In place of calculations or measurements, all entries below give a machine-learned model's estimate of what the named method would yield. Some random noise has been added.

The surrogate r2SCAN value of the segregation energy per dopant atom for Ni at an interstitial site at the boundary between Ge(001) and a film of Ti (hcp) (remark: an idealized interface) is about -2.8 eV.
Based on surrogate r2SCAN, the work of separation (relaxed separated slabs minus the joined interface, per unit area, with the impurity on its preferred side) for the NiAl(110)-on-ZrC(001) (rock salt structure) interface carrying an amount of Cl equivalent to 1/4 ML (remark: not checked against measurements) is estimated at about 0.2 J/m2.
As for MnP-type NiSi(111) covered first with 5.3 atoms of S per square nanometre and then with NiAl(110) (remark: this method has passed no lab check, and failed one on pairs that react), the relaxed interfacial work of separation with surrogate r2SCAN+rVV10 comes out at 1.2 J/m2.
Surrogate HSE06 binding energy (separated minus paired, all defects neutral) for a pair of adjacent defects in SiGe, ordered as zinc blende (the real alloy is random) comprising the Si vacancy and the Cu-on-Ge substitution: 1.1 eV.
Result for a single Fe interstitial and one Fe atom in an interstitial position on neighbouring sites in Ge (Fd-3m), surrogate HSE06 level, neutral-pair binding energy (positive when the pair is more stable than its separate neutral parts): about 1.77 eV.
For a system consisting of the Bi_Si substitutional defect at the boundary between Si(111) and a film of Lu3Si5 (remark: an idealized interface), the surrogate r2SCAN segregation energy per atom (most stable interface position minus a position inside the semiconductor) is -0.71 eV.
Note on a complex of Ni occupying one Ge site and B occupying one Si site at nearest-neighbour separation in SiGe, ordered as zinc blende (the real alloy is random): complex binding energy (sum of the two neutral formation energies minus that of the neutral pair) with surrogate HSE06 is -0.1 eV.
